Machine-learning estimates, not calculations

| Formula | Space group | Case | Method | Remark | Result |
|---|---|---|---|---|---|
| β-Ga2O3 | C2/m, no. 12 | bromine–zinc defect pair (BrO–ZnGa) | estimated HSE06 | shallow levels aren't counted | E(+1/0) - E_VBM 0.62 eV |
| wurtzite BeO | P63mc | Ca on Be's site next to interstitial C | estimated HSE06 | shallow levels aren't counted | E(+2/+1) - E_VBM 3.21 eV |
| HfZrO4 | Pc | Cd on Hf's site next to Ga on Hf's site, an ordered alloy | ML-HSE06 | shallow levels aren't counted | E(+2/+1) - E_VBM 0.21 eV |
| zinc blende CSi | - | chlorine–nitrogen defect pair (ClC–NC) | surrogate HSE06 | shallow levels aren't counted | E(+4/+3) - E_VBM 0.85 eV |
| anatase TiO2 | I41/amd | Mg on Ti's site next to Te on O's site | ML-estimated HSE06 | shallow levels aren't counted | E(+2/0) - E_VBM 1.97 eV |
| wurtzite AlN | P63mc | Sn on Al's site next to Te on N's site | ML-predicted HSE06 | shallow levels aren't counted | E(+2/0) - E_VBM 3.56 eV |
| diamond cubic Si | Fd-3m, no. 227 | complex formed by substitutional vanadium and an interstitial copper atom | ML-estimated HSE06 | shallow levels aren't counted | E(+2/+1) - E_VBM 0.15 eV |
| alpha-Al2O3 | R-3c | C on Al's site next to interstitial Cr | ML-estimated HSE06 | shallow levels aren't counted | E(-1/-2) - E_VBM 5.81 eV |
| bixbyite In2O3 | - | molybdenum–carbon defect pair (Mo_In–C_i) | ML-HSE06 | shallow levels aren't counted | E(+5/+3) - E_VBM 0.98 eV |
| HfO2 | Pca2_1, no. 29 | sodium–oxygen defect pair (Na_i–O_i) | ML-estimated HSE06 | shallow levels aren't counted | E(+1/-1) - E_VBM 2.07 eV |
| wurtzite GaN | P63mc | Cd on Ga's site next to interstitial N | ML-predicted HSE06 | shallow levels aren't counted | E(+2/+1) - E_VBM 0.79 eV |
| zinc blende SZn | - | sodium–copper defect pair (Na_Zn–Cu_i) | estimated HSE06 | shallow levels aren't counted | E(+1/0) - E_VBM 0.81 eV |